According to ML-r2SCAN+U, CuMgAs2O7 (P-1) has a maximum spin moment within an atomic sphere of 0.74 μ_B. At the ML-r2SCAN+U level, La4FeBr4Cl4 (I4/mcm) shows a maximum spin moment within an atomic sphere of 1.42 μ_B. At the ML-r2SCAN+rVV10 level, Sm6MnIn2Te13 (I-4) (remark: 4f moments left out) shows a maximum spin moment within an atomic sphere of 4.44 μ_B. According to ML-r2SCAN+rVV10, hexagonal Na6MnSe4 (P6_3mc) has a maximum spin moment within an atomic sphere of 4.24 μ_B.